Surrogate-model predictions

* Ccce AuSn4(010) on Pm-3m BaNbO3(100): surrogate r2SCAN+rVV10 work of separation per unit area 1.11 J/m²
* Im-3m Nb(100) on Fm-3m Pd(100): surrogate r2SCAN+rVV10 work of separation per unit area 4.64 J/m²
* orthorhombic Cu2GeTe3(010) grown on cubic NaBr(110): surrogate r2SCAN+rVV10 (remark: this method failed a lab check: work of separation) work of separation per unit area 0.51 J/m²
* hexagonal CaIn2P2(0001) grown on rhombohedral BaSiF6(11-20): surrogate r2SCAN+rVV10 work of separation per unit area 0.45 J/m²
* I4/m Zr5Te4(100) on Cmcm CaAg(001): surrogate r2SCAN+rVV10 work of separation per unit area 0.9 J/m²
* P63/mcm Sc5Ge3(10-11) on Pnma SnSe(100): surrogate r2SCAN+rVV10 (remark: this method failed a lab check: work of separation) work of separation per unit area 1.42 J/m²
* P63/mmc NbSe2(0001) on P3112 V6C5(0001): surrogate r2SCAN+rVV10 work of separation per unit area 1.12 J/m²
* hexagonal LaGa2(10-11) grown on TiSi2(001) [Fddd]: surrogate r2SCAN+rVV10 work of separation per unit area 2.15 J/m²
* MAX-phase Ti2AlN(0001) grown on C15 YPt2(111): surrogate r2SCAN+rVV10 work of separation per unit area 4.77 J/m²
* fcc Rh(111) grown on tetragonal Ta3B2(111): surrogate r2SCAN+rVV10 work of separation per unit area 5.37 J/m²
* I4/mmm WSi2(001) on P-3m1 Sc2C(01-11): surrogate r2SCAN+rVV10 work of separation per unit area 3.96 J/m²
* tetragonal CuAl2(110) grown on cubic SrF2(111): surrogate r2SCAN+rVV10 (remark: this method failed a lab check: work of separation) work of separation per unit area 0.63 J/m²
* fcc Ag(100) grown on CrB-type NiB(111): surrogate r2SCAN+rVV10 work of separation per unit area 2.31 J/m²
* tetragonal InGaAs2(100) [zincblende (110)] grown on cubic CsBr(110): surrogate r2SCAN+rVV10 work of separation per unit area 0.38 J/m²
* Fm-3m Pb(110) on Fm-3m TiN(100): surrogate r2SCAN+rVV10 work of separation per unit area 0.79 J/m²
* hexagonal YCu5(10-10) grown on L12 VRh3(110): surrogate r2SCAN+rVV10 work of separation per unit area 3.94 J/m²